Within ML-r²SCAN with HSE06 band edges, a MoNi4/ZnO(0001) Schottky contact (remark: this method failed a lab check) is found to have a ΦBn of 0.33 eV.

a Hf2Ni/AlP(001) Schottky contact was studied in ML-r²SCAN with HSE06 band edges (remark: this method failed a lab check), where its ΦBn equals 0.50 eV.

a Cu/Ge(100) Schottky contact was studied in ML-r²SCAN with HSE06 band edges (remark: this method failed a lab check), where its ΦBn equals 0.55 eV.

a LaPt5/Ge(111) Schottky contact was studied in ML-r²SCAN with HSE06 band edges (remark: this method failed a lab check), where its ΦBn equals 0.68 eV.

Within ML-r²SCAN with HSE06 band edges, a WP2/GaN(0001) Schottky contact (remark: this method failed a lab check) is found to have a ΦBn of 0.83 eV.

a Zr3Ir/AlN(0001) Schottky contact was studied in ML-r²SCAN with HSE06 band edges (remark: this method failed a lab check), where its ΦBn equals 2.81 eV.

a Mo3Ge/O-terminated diamond(100) Schottky contact was studied in ML-r²SCAN with HSE06 band edges (remark: this method failed a lab check), where its ΦBn equals 3.19 eV.

a ReB2/BP(110) Schottky contact was studied in ML-r²SCAN with HSE06 band edges (remark: this method failed a lab check), where its ΦBn equals 1.18 eV.

ErSi on ZnO(10-10) was studied in ML-r²SCAN with HSE06 band edges (remark: this method failed a lab check; 4f levels left out), where its ΦBn equals -0.31 eV.

La2Sn5 on InGaP2(001) was studied in ML-r²SCAN with HSE06 band edges (remark: this method failed a lab check), where its ΦBn equals 0.66 eV.

a CuSe2/GaN(0001) Schottky contact was studied in ML-r²SCAN with HSE06 band edges (remark: this method failed a lab check), where its ΦBn equals 0.48 eV.

Within ML-r²SCAN with HSE06 band edges, Pd2B on diamond(110) (remark: this method failed a lab check) is found to have a ΦBn of 4.26 eV.

Within ML-r²SCAN with HSE06 band edges, TiS on diamond(001) (remark: this method failed a lab check) is found to have a ΦBn of 3.86 eV.

a NbGa3/Ga2AsSb(001) Schottky contact was studied in ML-r²SCAN with HSE06 band edges (remark: this method failed a lab check), where its ΦBn equals 0.15 eV.

a PdSb/Si(111) Schottky contact, with interfacial Se was studied in ML-r²SCAN with HSE06 band edges (remark: this method failed a lab check), where its ΦBn equals 0.45 eV.

Within ML-r²SCAN with HSE06 band edges, ZrVSi on AlN(0001) (remark: this method failed a lab check) is found to have a ΦBn of 2.48 eV.